Q: What does ML-r²SCAN give for Au and Sn on each other's sites in Au5SnAs (P4/mmm) (charge: 0)?
A: The antisite pair formation energy (nearby sites) is 0.38 eV.

Q: What does ML-HSE06 + SOC give for Hg0.5625Zn0.4375Se/Hg0.1875Mg0.8125Se on GaAs(001) (remark: this method failed a lab check)?
A: The conduction band offset ΔE<sub>c</sub> (positive if lower in Hg<sub>0.5625</sub>Zn<sub>0.4375</sub>Se) is 0.99 eV.

Q: What does ML-r²SCAN give for the (01-11) facet of Rb<sub>2</sub>IrF<sub>6</sub> (P-3m1) (from the bulk band edges)?
A: The IP is 6.12 eV.

Task: estimate the ML-r²SCAN+rVV10 result for Sn in dilute solid solution in Se (R-3m).
Answer: heat of solution with respect to the pure elemental solute -0.68 eV

Q: What does ML-r²SCAN+rVV10 give for the (001) facet of V<sub>2</sub>Sn<sub>6</sub>PdSe<sub>10</sub>S<sub>2</sub> (C2/m)?
A: The electron work function is 5.29 eV.

Task: estimate the ML-r²SCAN result for AgCd<sub>2</sub>(PO<sub>4</sub>)<sub>2</sub> (P-1).
Answer: static dielectric constant 8.4

Q: What does ML-HSE06 + SOC give for the Al<sub>0.25</sub>Ga<sub>0.75</sub>As<sub>0.25</sub>P<sub>0.75</sub>/SiGe (Ge fraction 0.25) interface, strained to Si<sub>0.125</sub>Ge<sub>0.875</sub> (001) (remark: this method failed a lab check)?
A: The valence band offset ΔE<sub>v</sub> (positive if lower in Si<sub>0.75</sub>Ge<sub>0.25</sub>) is -0.37 eV.

Q: What does ML-r²SCAN give for the (103) facet of LuV<sub>2</sub>Zn<sub>4</sub> (I4/mmm)?
A: The electron work function is 3.86 eV.

Q: What does ML-r²SCAN give for Ag<sub>2</sub>ZnSnTe<sub>4</sub> (I-4)?
A: The hole effective mass m<sub>p</sub>* is 0.43 mₑ.

Q: What does ML-r²SCAN give for ZnBeTe<sub>2</sub> (Cm)?
A: The electronic dielectric constant is 7.28.

Task: estimate the ML-r²SCAN with hybrid band edges result for the Ge<sub>0.6</sub>Ta<sub>0.4</sub>O<sub>2.2</sub>/GaN insulator-semiconductor interface (remark: a learned potential made the glass; this method failed a lab check).
Answer: conduction band offset (Ge<sub>0.6</sub>Ta<sub>0.4</sub>O<sub>2.2</sub> minus GaN) 1.47 eV

Q: What does ML-r²SCAN give for the (100) facet of ordered Ba<sub>0.5</sub>Sr<sub>0.5</sub>Mg (Fm-3m)?
A: The meta-GGA (r2SCAN) adsorption energy for *S is -3.22 eV.

Task: estimate the ML-r²SCAN+rVV10 result for RbGd<sub>2</sub>Ag<sub>3</sub>Te<sub>5</sub> (Cmcm).
Answer: electron band mass 0.99 mₑ

Task: estimate the ML-r²SCAN result for Ba in Ag at 500 K.
Answer: Gibbs energy of GB segregation -1.41 eV

Q: What does ML-r²SCAN+rVV10 with HSE06 band edges give for Ba<sub>2</sub>CaWO<sub>6</sub>(001) on top of HfSe<sub>3</sub>(001)?
A: The valence band offset ΔE<sub>v</sub> (positive if lower in HfSe<sub>3</sub>) is -0.79 eV.

Task: estimate the ML-r²SCAN+rVV10 result for C<sub>12</sub>H<sub>8</sub>Te<sub>2</sub>Zn (P2<sub>1</sub>).
Answer: shear elastic modulus 5.5 GPa

Task: estimate the ML-r²SCAN result for MgGa<sub>2</sub>GeP<sub>4</sub> (I-4) (remark: without LO-TO splitting).
Answer: ω<sub>max</sub>(Γ) 397 cm^-1

Task: estimate the ML-r²SCAN+rVV10 result for CaMo<sub>6</sub>Te<sub>6</sub> (P-6).
Answer: ΔH<sub>f</sub> -0.51 eV atom⁻¹

Task: estimate the ML-r²SCAN+rVV10 with HSE06 band edges result for CdZnTe<sub>2</sub>(100) [zincblende (110)] on top of Ba<sub>2</sub>OTe(001).
Answer: valence band offset ΔE<sub>v</sub> (positive if lower in Ba<sub>2</sub>OTe) 0.25 eV

Task: estimate the ML-r²SCAN result for the (001) facet of Ruddlesden–Popper Ba<sub>3</sub>Sn<sub>2</sub>O<sub>7</sub>.
Answer: surface energy γ 0.51 J/m^2

Q: What does ML-r²SCAN+rVV10 give for Ba<sub>2</sub>MgAsN (R-3m) (300 K)?
A: The isotopically pure lattice thermal conductivity is 2.31 W/mK.

Task: estimate the ML-r²SCAN+rVV10 result for P-3m1 Ti2O(0001) on Fm-3m Cu(110), fit 4 (remark: this method failed a lab check).
Answer: work of separation W<sub>sep</sub> 4.06 J/m^2

Q: What does ML-PBEsol, from the Fermi surface give for Al<sub>2</sub>GdO<sub>2</sub> (I4/mmm)?
A: The average plasma frequency is 4.31 eV.

Q: What does ML-r²SCAN give for K<sub>2</sub>Sm<sub>2</sub>IrO<sub>7</sub> (R-3c)?
A: The ΔH<sub>f</sub> is -2.31 eV atom⁻¹.